C6PtGa2S (Fm-3m) by ML-r2SCAN meta-GGA → reflectance trough wavelength 472 nm
SrNiRuO6 (P312) by ML-r²SCAN+U → energy of the next same-spin conduction band above the lowest conduction band 0.12 eV
KSmSe2 (P-31m) by ML-r²SCAN+rVV10 → CB1–CB2 separation 1.86 eV
LuBrO4 (Pnma) by ML-r2SCAN meta-GGA → hole DOS effective mass 6.4 m_e